Predictions of a model fitted to DFT for known or invented materials (not simulated directly):

We ran ML-r2SCAN+rVV10 on P-6m2 MoP(0001) on Pca21 ZrO2(110) (remark: this method failed a lab check) and found that its work of separation is 2.3 J/m².